Task: estimate the ML-r²SCAN result for Gd4Ga3Si (No. 193).
Answer: d ln μ/d ln V of the magnetic moment μ 0.06

Task: estimate the ML-r²SCAN result for Fe7Ir2 (No. 164).
Answer: ρλ 13.9 ×10⁻¹⁶ Ω m²

Q: What does ML-r2SCAN+rVV10 give for SnSe(100) (Pnma) deposited on B3 BeTe(110)?
A: The minimum interfacial distance is 3.36 Å.

Q: What does ML-r²SCAN give for NaZnBrF2 (No. 11)?
A: The crystal density is 3.75 g/cm³.